## P-3m1 La2O3(01-11) on Pm-3m BaSnO3(110)
ML-r²SCAN+rVV10 with HSE06 band edges results
valence offset (film less substrate): 0.97 eV

## Sr3Rh(CN)3 (space group P63/m)
ML-r2SCAN meta-GGA results
formation energy: -0.76 eV per atom

## I-42d CuInS2(103) on P42/mnm MgF2(101)
ML-r²SCAN+rVV10 with HSE06 band edges results
valence offset (film less substrate): 5.21 eV

## Fr4AmO5 (space group C2), (30-1) surface, from the bulk band edges
ML-r2SCAN meta-GGA results
ionization energy: 2.65 eV

## trigonal MgAl2Si2 (magnesium aluminum silicide) (space group P-3m1), (10-12) surface
ML-r2SCAN meta-GGA results
work function: 4.06 eV

## rhombohedral Sc4Bi3Se (scandium bismuth selenide) (space group R-3m)
ML-r2SCAN meta-GGA results
formation energy: -1.04 eV per atom

## cubic Pd2CuSb (palladium copper antimonide) (space group Fm-3m)
ML-r2SCAN meta-GGA results
formation energy: -0.27 eV per atom

## Ho2Ti3AlPt3 (space group P-62m)
ML-r2SCAN meta-GGA results
phonon-limited resistivity at 300 K: 111 μΩ cm

## tetragonal Mg4HfZn5 intermetallic (space group P4/mmm)
ML-r2SCAN meta-GGA results
shear modulus: 35.8 GPa

## orthorhombic Sr5Ta4O15 (strontium tantalum oxide) (space group Pna21), (110) surface
ML-r²SCAN+rVV10 results
ionization energy: 5.39 eV

## Sr4Ti5Si4O22 (space group C2/m), (311) surface
ML-r2SCAN meta-GGA results
ionization energy: 6.43 eV

## Pca21 Bi2MoO6(110) on a Pm-3m PbTiO3(110) substrate
ML-r²SCAN+rVV10 results
remark: this method failed a lab check
work of separation: 1.05 J/m²

## Cr(110) coating on Ti-terminated 312 MAX-structured Ti3SiC2(0001)
ML-r²SCAN+rVV10 results
remark: this method failed a lab check
work of separation: 4.45 J/m²

## monoclinic Ba3Ca2Si2N6 (space group C2/c), point defect C_{N}
ML-r²SCAN with HSE06 band edges results
remark: further charges may be stable
transition level above valence band (+1/0): 0.15 eV

## interface of InAs0.125P0.75Sb0.125 with CdSe grown on InP(110)
ML-HSE06 + SOC results
remark: this method failed a lab check
electron barrier from the first layer into the second: -0.19 eV

## orthorhombic Mg3Pd3Au2 intermetallic (space group Pbam)
ML-r2SCAN meta-GGA results
bulk modulus: 119 GPa